Surrogate-model predictions

When Ti3InN(100) deposited on Nd2S3(101) is calculated with estimated r2SCAN+rVV10 (remark: this method failed a lab check: work of separation), the work of separation is 1.78 J/m².